According to ML-PBEsol with spin–orbit coupling, SnYPt$_{2}$ in #123 has a ρ(300 K) of 28.4 μΩ cm.
According to ML-DFT (r2SCAN), YAlAs in Cmcm has a ρ(300 K) of 24.3 μΩ cm.